Values estimated by a neural network for materials that may not exist (not first-principles results)

YNiPdIn5 (Imm2) was studied in ML-r2SCAN, where its elastic shear modulus equals 34.0 GPa.

The (010) surface of Zr8Bi (Cmcm) was studied in ML-r2SCAN, where its workfunction equals 3.81 eV.